Output of a DFT surrogate for materials that may not exist (not first-principles results).

ML-r²SCAN predicts that Ir2O2F3 (C2/c, monoclinic) has a zero point energy of 67.3 meV/atom.
ML-r²SCAN predicts that Sc6CoB2ICl6 (I4/mmm, tetragonal) has a zero point energy of 42.9 meV/atom.
ML-r²SCAN+rVV10 gives K3Na2Nd3Ge3S15 (P1, triclinic) a zero point energy of 36.1 meV/atom.
ML-r²SCAN+rVV10 gives the lithium chloride LiCl2 (Immm, orthorhombic) a zero point energy of 34.3 meV/atom.
ML-r²SCAN+rVV10 gives the rubidium oxide Rb2O (Fm-3m, cubic) a zero point energy of 24.2 meV/atom.
ML-r²SCAN predicts that the Nb-Ru compound Nb3Ru (Pm-3n, cubic) has a zero point energy of 30.9 meV/atom.
ML-r²SCAN+rVV10 predicts that Ge3S5 (Pcca, orthorhombic) has a zero point energy of 40.0 meV/atom.
ML-r²SCAN predicts that Ni6InAs (P4/mmm) has a zero point energy of 33.7 meV/atom.
ML-r²SCAN+U gives the barium niobium aluminum oxide Ba2NbAlO6 (I4/mmm, tetragonal) a zero point energy of 61.8 meV/atom.
ML-r²SCAN gives Mg9Mn3CoTc4Ir9 (P-3m1) a zero point energy of 35.8 meV/atom.
ML-r²SCAN predicts that the ytterbium cerium oxide Yb2CeO5 (Pnma, orthorhombic) has a zero point energy of 54.2 meV/atom.
ML-r²SCAN+rVV10 gives BaSrMgAsP (Cmc21, orthorhombic) a zero point energy of 29.2 meV/atom.